Learned estimates of DFT results (not calculations).

When MnNiPd₃ (131) in Cmcm is calculated with ML-RPBE, the adsorption energy of C by RPBE is 2.3 eV.
When the orthorhombic WP₂(111)/rhombohedral BiAlO₃(112̄0) interface is calculated with ML-r²SCAN+rVV10 with HSE06 band edges (remark: this method failed a lab check), the electron barrier is 0.9 eV.